Predictions of a model fitted to DFT for known or invented materials (not simulated directly).

With ML-r²SCAN, we obtain for Ti2Ga on c-BN(001) an areal energy density of the interface of 2.59 J/m^2.
Calculations on HfW2 on AlN(10-10) with ML-r²SCAN yield an areal energy density of the interface of 2.38 J/m^2.
Calculations on a pentamagnesium digallide/diamond(111) Schottky junction with ML-r²SCAN yield an areal energy density of the interface of 3.09 J/m^2.
Calculations on a lanthanum disilicide/AlGaN2(000-1) Schottky junction with ML-r²SCAN yield an areal energy density of the interface of 0.59 J/m^2.
With ML-r²SCAN, we obtain for a Pd3P/Ga2AsSb(001) Schottky junction an areal energy density of the interface of 0.32 J/m^2.
With ML-r²SCAN, we obtain for a Zr2Rh/InGaP2(110) Schottky junction an areal energy density of the interface of -0.76 J/m^2.
Calculations on a LaPt5/cadmium telluride (110) Schottky junction with ML-r²SCAN yield an areal energy density of the interface of 0.41 J/m^2.
Calculations on a Hf5Si3/aluminum nitride (10-10) Schottky junction with ML-r²SCAN yield an areal energy density of the interface of 2.07 J/m^2.
Calculations on a ditantalum silicide/SiGe(110) Schottky junction with ML-r²SCAN yield an areal energy density of the interface of 1.43 J/m^2.
Calculations on CoSi2 on H-terminated diamond(111) with ML-r²SCAN yield an areal energy density of the interface of 0.87 J/m^2.
Calculations on Zr2Ga on BAs(110) with ML-r²SCAN yield an areal energy density of the interface of 0.02 J/m^2.
With ML-r²SCAN, we obtain for a VIr/germanium(110) Schottky junction an areal energy density of the interface of 0.94 J/m^2.
Calculations on a Ti3Pt/AlGaAs2(001) Schottky junction with ML-r²SCAN yield an areal energy density of the interface of 0.26 J/m^2.
Calculations on a Ti3Pd5/InGaP2(110) Schottky junction with ML-r²SCAN yield an areal energy density of the interface of 0.07 J/m^2.
With ML-r²SCAN, we obtain for a silver/6H-SiC(0001) Schottky junction an areal energy density of the interface of 2.06 J/m^2.
Calculations on an YGa/diamond(110) Schottky junction with ML-r²SCAN yield an areal energy density of the interface of 3.58 J/m^2.
Calculations on a molybdenum mononitride/6H-SiC(000-1) Schottky junction with ML-r²SCAN yield an areal energy density of the interface of -2.76 J/m^2.
With ML-r²SCAN, we obtain for an YRh5/zinc sulfide (110) Schottky junction an areal energy density of the interface of -0.39 J/m^2.
Calculations on a Lu3Si5/boron phosphide (001) Schottky junction with ML-r²SCAN yield an areal energy density of the interface of 0.70 J/m^2.
Calculations on a La3In/AlGaN2(000-1) Schottky junction with ML-r²SCAN yield an areal energy density of the interface of -0.31 J/m^2.
With ML-r²SCAN, we obtain for a ScPd2Ga/zinc oxide (000-1) Schottky junction an areal energy density of the interface of -2.78 J/m^2.
Calculations on a calcium disilicide/aluminum nitride (10-10) Schottky junction with ML-r²SCAN yield an areal energy density of the interface of 1.48 J/m^2.
With ML-r²SCAN, we obtain for a zirconium monosilicide/β-Ga2O3(100) Schottky junction an areal energy density of the interface of -1.94 J/m^2.
Calculations on a Hf2Pd/gallium arsenide (110) Schottky junction with ML-r²SCAN yield an areal energy density of the interface of 0.32 J/m^2.